These calculated values have been blurred a little, so none is exact

beta-gallia (space group No. 12), Mg–Cl complex (Mg_Ga–Cl_O); approximate hybrid DFT (HSE06); association energy for neutral defects (positive = bound) 4.4 eV
monoclinic HfO2 (space group P21/c), C on O's site next to W on Hf's site; approximate hybrid DFT (HSE06) (remark: C_O–W_Hf can rearrange into a lower defect); association energy for (C_O–W_Hf)′′′ from C_O′′ + W_Hf′ (positive = bound) -0.01 eV
4H-carborundum (space group No. 186), N–vacancy pair moving on the Si sublattice, 1+ charge state; approximate DFT (r2SCAN) (remark: In r2SCAN a form with the empty site further from the guest, or the host further rearranged, lies up to 0.9 eV below the lowest compact form; In r2SCAN the search met a form with two or more host atoms on other elements' sites, 7.3 eV under the path's top; The program warned of excitonic_instability at the lowest form or on the highest hop, so an electronic state may not be the lowest; At the highest saddle the closed shell isn't the lowest electronic state); ΔEm for migration in the (0 0 1) plane 7.04 eV
monoclinic ZrO2 (space group P21/c), N on O's site next to Ti on Zr's site; approximate hybrid DFT (HSE06) (remark: N_O–Ti_Zr(+7) may not be converged; the host may rearrange around Ti_Zr(+2)); association energy for (N_O–Ti_Zr)••••••• from N_O••••• + Ti_Zr•• (positive = bound) 0.86 eV
alpha-Al2O3 (space group R-3c), Ti on Al's site next to Zr on Al's site; approximate hybrid DFT (HSE06); (0/+1) level's depth below the conduction band minimum 2.7 eV
c-elemental silicon, C–Au complex (C_Si–Au_Si); approximate hybrid DFT (HSE06); association energy for (Au_Si–C_Si)′ from Au_Si′ + C_Si× (positive = bound) 0.55 eV
ZB gallium(III) arsenide, Ga–As complex (Ga_As–As_Ga); approximate hybrid DFT (HSE06); (-2/0) level relative to the valence band maximum 0.82 eV